# ML estimates for materials that may not exist

In0.875Al0.125As/In0.25Al0.5625Ga0.1875As0.25Sb0.75 on a (001) GaSb substrate by ML-HSE06 + SOC (remark: this method failed a lab check) -> conduction band offset of In0.25Al0.5625Ga0.1875As0.25Sb0.75 with respect to In0.875Al0.125As 0.99 eV
GaAs0.8125P0.1875/In0.5Ga0.5As0.75P0.25 on a (001) AlAs0.875P0.125 substrate by ML-HSE06 + SOC (remark: this method failed a lab check) -> conduction band offset of In0.5Ga0.5As0.75P0.25 with respect to GaAs0.8125P0.1875 -0.33 eV